Estimated by a model fitted to DFT

formula, space group, case, theory, result
zinc-blende BAs, -, "Geᵢ diffusion, doubly negative", ML-r2SCAN, migration barrier 1.65 eV
diamond cubic Si, Fd-3m, Pd on Si's site next to interstitial Si, ML-HSE06, "pairing energy (neutral defects, energy cost of separating the pair) 2.47 eV"
CuAu-I ordered InGaAs2, P-4m2, "Be on Ga's site next to Cd on Ga's site, an ordered alloy", estimated HSE06, "pairing energy ((Be_Ga–Cd_Ga)⁰ formed from Be_Ga⁻ + Cd_Ga⁻ + 2 h⁺, energy cost of separating the pair) 0.05 eV"
fluorite-type CaF₂, -, "Siᵢ diffusion, doubly positive", ML-estimated HSE06, migration barrier 1.43 eV